Estimates for ideal, clean interfaces

Compound  Functional  Remark  Work of separation [J/m²]
orthorhombic CaTi₂O₄(021) grown on cubic TmAu(110)  ML-estimated r²SCAN+rVV10  -  2.68
tetragonal TiAl(001) grown on cubic FeSi(100)  ML-estimated r²SCAN+rVV10  this method failed a lab check: work of separation  5.06
Sc(0001)–NbSi₂(112̄1) interface  ML-estimated r²SCAN+rVV10  this method has passed no lab check, and failed one on pairs that react  3.79
P6/mmm HfB2(0001) on R-3m Sb2Te3(0001)  ML-estimated r²SCAN+rVV10  this method failed a lab check: work of separation  2.12
1T-PtTe₂(0001) grown on cubic BaNbO₃(111)  ML-estimated r²SCAN+rVV10  -  1.71
orthorhombic LaRh(111) grown on hexagonal NbN(101̄2)  ML-estimated r²SCAN+rVV10  -  3.44
body-centered tetragonal In(001) grown on rhombohedral MgCN₂(011̄2)  ML-estimated r²SCAN+rVV10  this method failed a lab check: work of separation  0.34
α-BiTaO₄(010) grown on spinel Mg₂GeO₄(111)  ML-estimated r²SCAN+rVV10  -  1.97
In(101)–Al-terminated Nb₂AlC(0001) interface  ML-estimated r²SCAN+rVV10  this method has passed no lab check, and failed one on pairs that react  1.8
Im-3m Ir3Ge7(100) on Pm-3m ThTe(100)  ML-estimated r²SCAN+rVV10  -  3.57
Cmcm ZrSi(111) on F-43m SiC(110)  ML-estimated r²SCAN+rVV10  this method failed a lab check: work of separation  2.61
Cu(111)–ZnO(101̄0) interface  ML-estimated r²SCAN+rVV10  this method failed a lab check: a work of adhesion's change between two substrates  1.6
P63/mmc Ti(0001) on Pm-3m LaPb3(111)  ML-estimated r²SCAN+rVV10  -  2.56
Fd-3m LiGa(100) on Pm-3m ScPt3(100)  ML-estimated r²SCAN+rVV10  -  3.66
η′-Cu₆Sn₅(100) grown on cubic NaBr(110)  ML-estimated r²SCAN+rVV10  this method failed a lab check: work of separation  0.43
CsCl-type NdCd(100) grown on orthorhombic NiSi(111)  ML-estimated r²SCAN+rVV10  -  3.4
Im-3m Ta(110) on Fm-3m BaF2(111)  ML-estimated r²SCAN+rVV10  this method failed a lab check: work of separation  0.83
monoclinic Ga₂O₃(100) grown on orthorhombic BaMgF₄(010)  ML-estimated r²SCAN+rVV10  -  0.7
In(101)–MgGa₂O₄(001) interface  ML-estimated r²SCAN+rVV10  this method failed a lab check: a work of adhesion's change between two substrates  0.48
Zr(0001)–zinc blende-type SiC(110) interface  ML-estimated r²SCAN+rVV10  this method failed its lab check  4
bcc Mo(100) grown on orthorhombic RbO(001)  ML-estimated r²SCAN+rVV10  this method failed a lab check: work of separation  0.32
monoclinic Cu₂GeS₃(010) grown on pyrochlore Ca₂Ta₂O₇(110)  ML-estimated r²SCAN+rVV10  -  0.8
Nb(110)–Li-terminated LiAlO₂(101) interface  ML-estimated r²SCAN+rVV10  this method failed a lab check: a work of adhesion's change between two substrates  0.98
hcp Lu(101̄1) grown on hexagonal TiB₂(0001)  ML-estimated r²SCAN+rVV10  -  5.16